Estimates, from a fitted model

Table. ML-estimated band gap [eV].
NaBiSO (P4/nmm), 1.45
Br<sub>6</sub>Pb<sub>4</sub>Se<sub>0.6</sub>S<sub>0.4</sub>, 2.61
Eu<sub>3</sub>Sb<sub>0.04</sub>Bi<sub>3.96</sub>S<sub>9</sub>, 1.09
InCd<sub>4</sub>As<sub>1.04</sub>Br<sub>4.96</sub>, 2.39
Ba2Sb2S3O2 (P21/c), 2.44
CuIn<sub>0.9</sub>Al<sub>0.1</sub>Se<sub>2</sub>, 1.11
BeSb<sub>2</sub>Se<sub>4</sub>, 1.18
LiNa<sub>6</sub>NO<sub>6</sub>, 3.18
CoMnO<sub>2</sub>, 3.00
Tm<sub>2</sub>CuO<sub>4</sub>, 1.72
Tl<sub>1.6</sub>K<sub>0.4</sub>Te, 0.70
MgGaO<sub>3</sub> (C2/m), 5.00
Er1.88Lu0.12S2Se, 2.54
Ga0.85Ni0.15As (P63mc), 1.11
Pb<sub>0.7</sub>Cd<sub>0.3</sub>I<sub>2</sub>, 2.60
GeS0.52Se0.48, 1.35
SnP<sub>1.6</sub>Ge<sub>0.4</sub>, 0.75
Pb0.96Zn0.04Se, 0.29
Yb<sub>6</sub>Sn<sub>2</sub>Hg<sub>3</sub>Se<sub>16</sub>, 1.03
GaAs0.98Bi0.02, 1.22
K<sub>7</sub>Co<sub>2</sub>O<sub>6</sub>, 0.99
BeSnP<sub>2</sub>, 1.63
PbPd(IO3)4, 1.85
Pr<sub>2</sub>Cd<sub>2</sub>P<sub>4</sub>O<sub>15</sub>, 5.20